crystal & space group & system & method & remark & result \\
\hline
monoclinic IrSb$_{2}$ & P2$_{1}$/c & O$_\text{Sb}$, under the most favorable growth conditions for the defect & ML-r2SCAN with HSE06 band edges & further charges may be stable & midgap formation energy 2.8 eV \\
TlAlTe2 & I-42d & (102) surface & ML-r2SCAN+D4 & - & ionization potential (IP) 5.3 eV \\
Pt(111) on BeAl2O4(100) (olivine structure) & - & - & ML-r2SCAN+rVV10 with HSE06 band edges & - & electron injection barrier 5.9 eV \\
orthorhombic Na$_{2}$Nb$_{4}$O$_{11}$ & Pbcm & - & ML-DFT (r2SCAN) & - & formation energy per atom -2.8 eV per atom \\
R32 Ni$_{3}$Se$_{2}$(01$\bar{1}$2)/Fm$\bar{3}$m SrF$_{2}$(111) contact & - & - & ML-r2SCAN+rVV10 with HSE06 band edges & this method failed a lab check & electron injection barrier 3.9 eV \\
Sc$_{5}$Si$_{3}$ in contact with Ga$_{2}$AsP(001) & - & - & ML-DFT (r2SCAN) & - & interface energy per unit area -0.5 J/m2 \\
Rh3Ag on amorphous HfSiO4 & - & - & ML-DFT (r2SCAN) & a learned potential made the glass; this method failed a lab check & gate electrode EWF 4.5 eV \\
amorphous Ti$_{0.72}$Nb$_{0.28}$O$_{2.14}$ & - & - & ML-r2SCAN+rVV10 & a learned potential made the glass & ΔE$_{f}$ -3.2 eV per atom \\
monoclinic ordered K$_{0.5}$Na$_{0.5}$ZnSi$_{2}$O$_{5}$F & C2/m & - & ML-DFT (PBEsol) & - & bulk modulus B$_{0}$ 49 GPa \\
ZrB$_{2}$ in contact with AlN(0001) & - & - & ML-r2SCAN with HSE06 band edges & this method failed a lab check & electron injection barrier 3.5 eV \\
Ru dissolved in Ni at 450 K & - & - & ML-DFT (r2SCAN) & - & grain-boundary segregation free energy ΔG$_{seg}$ -0.2 eV \\
cubic Ba$_{2}$PrRuO$_{6}$ & Fm$\bar{3}$m & (1 1 0) facet & ML-DFT (r2SCAN) & 4f levels left out & ionization potential (IP) 4.5 eV \\
trigonal LaAl$_{2}$Co$_{2}$ & P$\bar{3}$m1 & (10$\bar{1}$0) facet & ML-DFT (r2SCAN) & - & vacuum work function 2.7 eV \\
La3AgO2S3 & Pnma & at 300 K & ML-DFT (r2SCAN) & - & κ$_{lat}$ without phonon-isotope scattering 2.0 W/m-K \\
tetragonal Ti$_{2}$NiGa & P4/mmm & - & ML-DFT (r2SCAN) & - & formation energy per atom -0.4 eV per atom \\
tetragonal Ba$_{2}$SeBr$_{2}$ & I4/mmm & calculated at 300 K & ML-r2SCAN+rVV10 & - & κ$_{lat}$ without phonon-isotope scattering 1.7 W/m-K \\